Surrogate-model predictions

surrogate HSE06 predicts that the Cu_i defect in the first coordination shell of the Cu interstitial in monoclinic HfO2 has a complex binding energy for total charge +4 of -0.65 eV.